Output of a DFT surrogate for known or invented materials (not first-principles results):

non-crystalline arsenic-antimony-tellurium-sulfur (21 at.% As, 10 at.% Sb, 13 at.% Te and 56 at.% S) by an ML model of a learned potential → mass density (ρ) 3.67 g cm⁻³
non-crystalline silicon-antimony-selenium-sulfur (12 at.% Si, 16 at.% Sb, 59 at.% Se and 13 at.% S) by an ML model of a learned potential → mass density (ρ) 4.02 g cm⁻³
non-crystalline germanium-arsenic (23 at.% Ge and 77 at.% As) by an ML model of a learned potential → mass density (ρ) 4.71 g cm⁻³
non-crystalline arsenic-tellurium-selenium (29 at.% As, 64 at.% Te and 7 at.% Se) by an ML model of a learned potential → mass density (ρ) 5.43 g cm⁻³